Hf₀.₆Sc₀.₄O₁.₈–InAlAs₂ interface / ML-r2SCAN with hybrid band edges (remark: a learned potential made the glass; this method failed a lab check) / electron barrier: 1.87 eV
Si₀.₈Ga₀.₂O₁.₉–InGaSb₂ interface / ML-r2SCAN with hybrid band edges (remark: a learned potential made the glass; this method failed a lab check) / electron barrier: 3.65 eV
Si₀.₆Ba₀.₄O₀.₉₇N₀.₄₂–4H-SiC interface / ML-r2SCAN with hybrid band edges (remark: a learned potential made the glass; this method failed a lab check) / electron barrier: 1.34 eV
Sc₀.₅B₀.₅O₁.₀₉N₀.₂₇–SiGe interface / ML-r2SCAN with hybrid band edges (remark: a learned potential made the glass; this method failed a lab check) / electron barrier: 2.36 eV
amorphous Al0.6Sn0.4O1.03N0.44 on 4H-SiC / ML-r2SCAN with hybrid band edges (remark: a learned potential made the glass; this method failed a lab check) / electron barrier: -1.06 eV
Ga₀.₇Ta₀.₃O₁.₈–4H-SiC interface / ML-r2SCAN with hybrid band edges (remark: a learned potential made the glass; this method failed a lab check) / electron barrier: 0.05 eV
Si₀.₇Sn₀.₃O₂–Si interface / ML-r2SCAN with hybrid band edges (remark: a learned potential made the glass; this method failed a lab check) / electron barrier: 0.90 eV
amorphous BNdO3 on 4H-SiC / ML-r2SCAN with hybrid band edges (remark: a learned potential made the glass; this method failed a lab check; 4f levels left out) / electron barrier: 1.23 eV
amorphous Lu0.9Sm0.1O1.29N0.14 on GaN / ML-r2SCAN with hybrid band edges (remark: a learned potential made the glass; this method failed a lab check; 4f levels left out) / electron barrier: 1.22 eV
TiO₁.₇₁N₀.₁₉–InP interface / ML-r2SCAN with hybrid band edges, after melting in r2SCAN (remark: this method failed a lab check) / electron barrier: 1.04 eV
amorphous Hf0.6Ge0.4O2 on 4H-SiC / ML-r2SCAN with hybrid band edges (remark: a learned potential made the glass; this method failed a lab check) / electron barrier: 0.72 eV
Tb₀.₈Ca₀.₂O₁.₄–4H-SiC interface / ML-r2SCAN with hybrid band edges (remark: a learned potential made the glass; this method failed a lab check; 4f levels left out) / electron barrier: -0.35 eV
La₀.₆Zr₀.₄O₁.₀₃N₀.₄₄–4H-SiC interface / ML-r2SCAN with hybrid band edges (remark: a learned potential made the glass; this method failed a lab check) / electron barrier: -0.06 eV
AlYO₃–GaSb interface / ML-r2SCAN with hybrid band edges (remark: a learned potential made the glass; this method failed a lab check) / electron barrier: 2.33 eV
Y₀.₉La₀.₁O₁.₅–3C-SiC interface / ML-r2SCAN with hybrid band edges (remark: a learned potential made the glass; this method failed a lab check) / electron barrier: 2.69 eV
Ho₀.₈Ba₀.₂O₁.₄–InGaP₂ interface / ML-r2SCAN with hybrid band edges (remark: a learned potential made the glass; this method failed a lab check; 4f levels left out) / electron barrier: 1.53 eV
PdO₂–4H-SiC interface / ML-r2SCAN with hybrid band edges (remark: a learned potential made the glass; this method failed a lab check) / electron barrier: -0.25 eV
amorphous Sc0.9Zn0.1O1.45 on InAs / ML-r2SCAN with hybrid band edges (remark: a learned potential made the glass; this method failed a lab check) / electron barrier: 3.29 eV
TmNbO₄–1L WSe₂ interface / ML-r2SCAN with hybrid band edges (remark: a learned potential made the glass; this method failed a lab check; 4f levels left out) / electron barrier: 0.63 eV
Al₀.₅Ti₀.₅O₁.₀₇N₀.₄₆–4H-SiC interface / ML-r2SCAN with hybrid band edges (remark: a learned potential made the glass; this method failed a lab check) / electron barrier: -0.46 eV
Ta₀.₈Ba₀.₂O₂.₂–1L MoS₂ interface / ML-r2SCAN with hybrid band edges (remark: a learned potential made the glass; this method failed a lab check) / electron barrier: 1.79 eV
In₀.₇Lu₀.₃O₀.₉₁N₀.₃₉–InGaAs₂ interface / ML-r2SCAN with hybrid band edges (remark: a learned potential made the glass; this method failed a lab check) / electron barrier: 0.03 eV
amorphous Mg2Ta2O7 on GaSb / ML-r2SCAN with hybrid band edges (remark: a learned potential made the glass; this method failed a lab check) / electron barrier: 1.97 eV
amorphous Sm2O3 on Ge / ML-r2SCAN with hybrid band edges (remark: a learned potential made the glass; this method failed a lab check; 4f levels left out) / electron barrier: 2.30 eV
Hf₀.₉Si₀.₁O₁.₇₁N₀.₁₉–Si interface / ML-r2SCAN with hybrid band edges (remark: a learned potential made the glass; this method failed a lab check) / electron barrier: 1.43 eV
Al₀.₉Ni₀.₁N₁.₄₅–GaN interface / ML-r2SCAN with hybrid band edges (remark: a learned potential made the glass; this method failed a lab check) / electron barrier: 0.71 eV
Ti₀.₉P₀.₁O₁.₂₅N₀.₅₃–4H-SiC interface / ML-r2SCAN with hybrid band edges (remark: a learned potential made the glass; this method failed a lab check) / electron barrier: -0.65 eV
Ti₀.₇Sn₀.₃O₂–GaN interface / ML-r2SCAN with hybrid band edges (remark: a learned potential made the glass; this method failed a lab check) / electron barrier: 0.45 eV
Y₀.₇Ga₀.₃O₁.₅–InP interface / ML-r2SCAN with hybrid band edges (remark: a learned potential made the glass; this method failed a lab check) / electron barrier: 2.02 eV
Sr₀.₈Ti₀.₂O₁.₂–4H-SiC interface / ML-r2SCAN with hybrid band edges (remark: a learned potential made the glass; this method failed a lab check) / electron barrier: -0.26 eV
Si₀.₉Sm₀.₁O₁.₉₅–GaN interface / ML-r2SCAN with hybrid band edges (remark: a learned potential made the glass; this method failed a lab check; 4f levels left out) / electron barrier: 3.76 eV
amorphous Al2Mg2O5 on InSb / ML-r2SCAN with hybrid band edges (remark: a learned potential made the glass; this method failed a lab check) / electron barrier: 3.16 eV